These calculated values have been blurred a little, so none is exact

Q: What does approximate HSE06 give for interstitially diffusing Sn in the +2 charge state in Ge (space group Fd-3m) (diamond-cubic)?
A: The activation energy for migration (in all three dimensions) is 1.81 eV.

Task: estimate the approximate r2SCAN result for migration of interstitial As in LaAlO3 (space group R-3c) (rhombohedral, charge +3) (remark: At the highest saddle the closed shell isn't the lowest electronic state).
Answer: diffusion barrier (in all three dimensions) 0.97 eV

Task: estimate the approximate r2SCAN result for mobile interstitial C, q = +4 in GeO2 (α-quartz) (remark: r2SCAN's barrier changed by +0.40 eV from the smaller supercell to the larger, so it may not be converged in the cell's size; In r2SCAN a form with the displaced host atom further from the guest, or the host further rearranged, lies up to 0.3 eV below the lowest compact form).
Answer: migration enthalpy (in all three dimensions) 1.28 eV

Q: What does approximate HSE06 give for He atom at an interstitial site with charge 0 in Al2O3 (space group R-3c) (corundum)?
A: The kinetic barrier to long-range diffusion (in all three dimensions) is 2.93 eV.

Q: What does approximate r2SCAN give for the Br interstitial with charge +1 in rhombohedral YOF?
A: The kinetic barrier to long-range diffusion (in all three dimensions) is 1.92 eV.

Q: What does approximate DFT-r2SCAN give for vacancy-mediated vanadium diffusion on the Ir sublattice in fcc Ir (space group Fm$\bar{3}$m, No. 225)?
A: The three-dimensional migration energy is 2.38 eV.

Task: estimate the approximate HSE06 result for interstitial Al diffusion in InGaAs2 (space group P-4m2) (ordered zinc-blende, charge +3).
Answer: migration barrier (within the (0 0 1) plane) 1.46 eV

Task: estimate the approximate r2SCAN result for Ca_i, q = +2 in bulk 2H-MoS2 (remark: r2SCAN's barrier changed by -0.28 eV from the smaller supercell to the larger, so it may not be converged in the cell's size).
Answer: rate-limiting migration barrier (within the (0 0 1) plane) 1.71 eV